Neural-network predictions (not calculations)

Calculations on Al3 B1 C4 Si1 [R3m, rhombohedral] with ML-DFT (r2SCAN) (remark: without LO-TO splitting) yield a highest phonon wavenumber at q = 0 (without LO–TO splitting) of 1155 cm⁻¹.
Calculations on a MoNi4/AlN(10-10) Schottky contact with ML-r²SCAN with HSE06 band edges (remark: this method failed a lab check) yield a Schottky barrier to the conduction band of 3.0 eV.